| formula | symmetry | method | remark | result |
|---|---|---|---|---|
| Ca2BiCrO6 | Cmc21 | ML-r²SCAN+rVV10 shifted to the HSE06 gap | - | photovoltaic efficiency limit of a 0.5 μm film from direct optical transitions 5.3 % |
| ZnMg11Y | C2/m | ML-r2SCAN meta-GGA | - | bulk resistivity times mean free path along the axis where the product is largest 22.4 ×10⁻¹⁶ Ω m² |
| interface of Ga0.6875In0.3125P with GaSb0.5P0.5 (substrate: GaP(110)) | - | ML-HSE06 + spin-orbit coupling | - | estimated band gap E_g of GaP0.5Sb0.5 0.68 eV |
| BaPb3S4 | P63/mmc | ML-r²SCAN + spin-orbit coupling | - | E_g (r2SCAN+SOC) 0.83 eV |
| Pd2AlYSi2 | P-3m1 | ML-r2SCAN meta-GGA | - | ratio of absorption cross-section to particle volume for a small sphere suspended in water at wavelengths of 400 to 700 nm 18.4 μm²/μm³ |
| BiCrO4F | Pnma | ML-r2SCAN meta-GGA | - | crystal density 5.53 g/cm3 |
| R-3m KLuS2 (10-14)/Pmc21 ScAlN2 (110) [wurtzite (10-10)] stack | - | ML-r²SCAN+rVV10 | - | shortest interatomic distance across the interface 2.27 Å |
| Te2PtCa6 | C2/m | ML-r2SCAN meta-GGA | - | highest plasma frequency ω_p in any direction 2.41 eV |
| CeB4O8H2F | Cc | ML-r²SCAN+U | - | Pugh's ratio B/G 1.82 |
| VPd3 contact to InGaP2 (001) | - | ML-r²SCAN with HSE06 band edges | this method failed a lab check | Schottky barrier Φ_p 0.85 eV |
| NiZrGeC | P4/nmm | ML-r2SCAN meta-GGA | - | reflectivity for light of wavelength 650 nm 49.2 % |
| RhGeO4 | I41md | ML-r2SCAN meta-GGA | - | Young's modulus 315 GPa |